{"formula": "glassy Si0.15Sb0.54S0.31", "xc": "ML-r²SCAN+rVV10", "remark": "a learned potential made the glass", "dens. [g cm⁻³]": 4.41}
{"formula": "glassy Y0.71Ti0.29O1.65", "xc": "ML-r²SCAN+rVV10", "remark": "a learned potential made the glass", "dens. [g cm⁻³]": 4.87}
{"formula": "amorphous Ba67Al25Zr8 oxide", "xc": "ML-r²SCAN+rVV10", "remark": "a learned potential made the glass", "dens. [g cm⁻³]": 5.07}
{"formula": "glassy Bi0.95Hf0.05O1.52", "xc": "ML-r²SCAN+rVV10", "remark": "a learned potential made the glass", "dens. [g cm⁻³]": 8.41}
{"formula": "glassy silicon strontium lutetium lead oxynitride (Sr/(Si+Sr+Lu+Pb) = 0.38, Lu/(Si+Sr+Lu+Pb) = 0.17, Pb/(Si+Sr+Lu+Pb) = 0.06, N/(N+O) = 0.35)", "xc": "ML-r²SCAN+rVV10", "remark": "a learned potential made the glass", "dens. [g cm⁻³]": 5.05}
{"formula": "glassy Ta0.55Al0.28Si0.17O2.14", "xc": "ML-r²SCAN+rVV10", "remark": "a learned potential made the glass", "dens. [g cm⁻³]": 5.69}
{"formula": "glassy Al0.65Y0.31Si0.04O1.52", "xc": "ML-r²SCAN+rVV10", "remark": "a learned potential made the glass", "dens. [g cm⁻³]": 3.83}
{"formula": "glassy In0.26Ge0.29S0.45", "xc": "ML-r²SCAN+rVV10", "remark": "a learned potential made the glass", "dens. [g cm⁻³]": 4.54}
{"formula": "amorphous Ta82Nb11Al7 oxynitride with 42% N", "xc": "ML-r²SCAN+rVV10", "remark": "a learned potential made the glass", "dens. [g cm⁻³]": 8.14}
{"formula": "glassy Si0.46Zr0.42Ti0.12O2", "xc": "ML-r²SCAN+rVV10", "remark": "a learned potential made the glass", "dens. [g cm⁻³]": 3.70}
{"formula": "glassy Ta0.46Bi0.29Pb0.18Nb0.07O1.94", "xc": "ML-r²SCAN+rVV10", "remark": "a learned potential made the glass", "dens. [g cm⁻³]": 7.94}
{"formula": "glassy boron aluminum lutetium oxynitride (Al/(B+Al+Lu) = 0.34, Lu/(B+Al+Lu) = 0.13, N/(N+O) = 0.38)", "xc": "ML-r²SCAN+rVV10", "remark": "a learned potential made the glass", "dens. [g cm⁻³]": 3.66}
{"formula": "glassy Ge0.19Se0.66S0.15", "xc": "ML-r²SCAN+rVV10", "remark": "a learned potential made the glass", "dens. [g cm⁻³]": 3.86}
{"formula": "glassy Ga0.31Ge0.29W0.2Sn0.2O2.04", "xc": "ML-r²SCAN+rVV10", "remark": "a learned potential made the glass", "dens. [g cm⁻³]": 5.23}
{"formula": "glassy tellurium yttrium oxynitride (Y/(Te+Y) = 0.12, N/(N+O) = 0.05)", "xc": "ML-r²SCAN+rVV10", "remark": "a learned potential made the glass", "dens. [g cm⁻³]": 5.44}
{"formula": "glassy Ge0.33Sb0.25Se0.42", "xc": "ML-r²SCAN+rVV10", "remark": "a learned potential made the glass", "dens. [g cm⁻³]": 5.14}